Estimated by a model fitted to DFT

## SiC [P63mc], Ba migration by the vacancy mechanism, 4H, on Si's site, paired with a vacancy of Si, charge +2
ML-HSE results
migration barrier: 4.98 eV

## zincblende GaAs, Scᵢ diffusion, triply positive
ML-estimated r²SCAN results
migration barrier: 1.44 eV

## ZrHfO₄ [Pc], F-Be pair (Fᵢ–Beᵢ), ordered arrangement of the alloy atoms
ML-HSE results
remark: shallow levels aren't counted
(+/2+) CTL above the VBM: 0.73 eV

## hexagonal La₂O₃, Auᵢ diffusion, triply positive
surrogate r²SCAN results
migration barrier: 1.48 eV

## C [Fd-3m], Cu-Ge pair (Cuᵢ–Ge_C)
estimated HSE results
complex binding energy (positive = bound) for Ge_C⁰ + Cuᵢ⁰ ⇌ (Ge_C–Cuᵢ)⁰: 0.1 eV

## wurtzite GaN [P63mc], Ge on Ga's site next to Zr on Ga's site
ML-HSE results
remark: shallow levels aren't counted
(+/2+) CTL above the VBM: 3.16 eV

## baddeleyite (ZrO₂), Ta-Sn pair (Ta_Zr–Sn_Zr)
ML-predicted HSE results
remark: shallow levels aren't counted
(2-/-) CTL below the CBM: 0.29 eV

## 2H-MoS2 [P63/mmc], C on Mo's site next to In on Mo's site
surrogate HSE results
remark: shallow levels aren't counted
(3-/2-) CTL above the VBM: 1.04 eV

## wurtzite AlN [P63mc], P on Al's site next to interstitial C
surrogate HSE results
complex binding energy (positive = bound) for P_Al²⁺ + Cᵢ⁰ ⇌ (P_Al–Cᵢ)²⁺: 1.07 eV

## Si [Fd-3m], Sc migration by the interstitial mechanism, diamond-cubic, charge +3
estimated HSE results
migration barrier: 1.62 eV

## alpha-Al₂O₃ [R-3c], Ni-vacancy pair (Niᵢ–V_O)
estimated HSE results
complex binding energy (positive = bound) for V_O²⁺ + Niᵢ²⁺ ⇌ (V_O–Niᵢ)⁴⁺: -1.25 eV

## CuAu-type GaInAs₂, In-W pair (Inᵢ–W_In), ordered arrangement of the alloy atoms
ML-estimated HSE results
complex binding energy (positive = bound) for W_In⁺ + Inᵢ⁺ + e⁻ ⇌ (W_In–Inᵢ)⁺: 0.61 eV

## beta-Si3N4 [P63/m], vacancy of N next to a vacancy of N
estimated HSE results
complex binding energy (positive = bound) for V_N⁻ + V_N⁰ ⇌ (V_N–V_N)⁻: 1.37 eV

## GeO2 [P3121], B migration by the interstitial mechanism, α-quartz, charge -1
surrogate HSE results
migration barrier: 2.22 eV

## HfSiO₄ [I4₁/amd], I-Ga pair (I_O–Ga_O)
estimated HSE results
remark: shallow levels aren't counted
(0/+) CTL above the VBM: 3.39 eV

## low quartz (SiO₂), Zr-Se pair (Zr_Si–Se_O)
ML-HSE results
complex binding energy (positive = bound) for E_F at the CBM: 1.16 eV

## diamond-cubic Ge [Fd-3m], Te on Ge's site next to interstitial Li
estimated HSE results
complex binding energy (positive = bound) for Te_Ge²⁺ + Liᵢ⁺ ⇌ (Te_Ge–Liᵢ)³⁺: -0.56 eV

## MgO [Fm-3m], P-F pair (P_Mg–F_O)
ML-HSE results
complex binding energy (positive = bound) for neutral pair from neutral constituents: 2.53 eV

## ZnSe [F-43m], Cr migration by the interstitial mechanism, zinc-blende, charge +1
ML-predicted HSE results
migration barrier: 0.5 eV

## ZnGaInO₄ [P2/m], Si-As pair (Si_Ga–As_In), ordered arrangement of the alloy atoms
ML-HSE results
complex binding energy (positive = bound) for neutral pair from neutral constituents: 0.1 eV

## CaF2 [Fm-3m], In on Ca's site next to interstitial F
estimated HSE results
complex binding energy (positive = bound) for In_Ca⁺ + Fᵢ⁻ ⇌ (In_Ca–Fᵢ)⁰: 0.68 eV

## monoclinic HfO₂, H-Te pair (Hᵢ–Te_O)
ML-HSE results
complex binding energy (positive = bound) for Te_O⁶⁺ + Hᵢ⁺ ⇌ (Te_O–Hᵢ)⁷⁺: -0.95 eV

## cubic In₂O₃, vacancy-Sr pair (V_O–Sr_In)
surrogate HSE results
remark: shallow levels aren't counted
(+/2+) CTL below the CBM: 2.51 eV

## tetragonal SnO, Kᵢ diffusion, singly positive
ML-estimated HSE results
migration barrier: 0.48 eV